# Properties predicted by machine learning for real and hypothetical materials (not first-principles results)

We ran ML-r2SCAN+rVV10 on a dilute Ga solute in Gd (space group R-3m) and found that its solution enthalpy referenced to the pure solute element is -0.9 eV.

We ran ML-r2SCAN+U on MnZr(YO3)2 (space group R-3) and found that its hole eff. mass is 7 m_0.

We ran ML-r2SCAN and r2SCAN+rVV10 on Be26Si3P16 (space group C222) and found that its high-frequency dielectric constant is 11.

We ran ML-DD-RSH-CAM on Si on the Al site (Si_Al) in Al1 As1 Cd1 Se1 (space group R3m) (remark: further charges may be stable) and found that its charge-state transition level (+/0) referenced to the VBM is 2.3 eV.

When Cl on the O site (Cl_O) in Cd2 Hg1 O3 (space group R-3m) is calculated with ML-HSE (remark: further charges may be stable), the charge-state transition level (+/0) referenced to the VBM is 1.3 eV.

We ran ML-r2SCAN+rVV10 on the (101) surface plane of As4 Cd1 Ge2 Mg1 (space group I-4) and found that its surface energy per unit area is 0.8 J/m².

When Na2 Pd3 Se4 (space group Immm) is calculated with ML-r²SCAN, the high-frequency dielectric constant is 11.

When a neutral Li vacancy in LiCu2Sn (space group Pmmn) (Li-rich) is calculated with ML-r²SCAN, the energy of formation is 0.9 eV.

We ran ML-r2SCAN+rVV10 on amorphous Ta20.2Ba8.3Al2.3Ge2.3O66.9 (remark: a learned potential made the glass) and found that its elastic modulus (E) is 71 GPa.

When O vacancy migration in Eu1 O4 Ta1 (space group C2/c) (ion charge: -2, path: the easiest) is calculated with ML-HSE06 on a learned potential's paths, the migration energy barrier is 0.6 eV.

When MgY/AlN (000-1) is calculated with ML-r2SCAN with HSE06 band edges (remark: this method failed a lab check), the Schottky barrier Φ_n is 1.8 eV.

We ran ML-r²SCAN on S9 Se4 Ta7 (space group R3) and found that its shear modulus of elasticity is 37 GPa.